# Neural-network predictions for materials that may not exist

CsRbAgP (space group P21/m) by ML-r2SCAN with spin–orbit coupling => conduction-band spin-splitting coefficient α 0.0000 eV Å
monoclinic Ta2O3(SeO3)2 (space group #14) by ML-r2SCAN with spin–orbit coupling => conduction-band spin-splitting coefficient α 0.0000 eV Å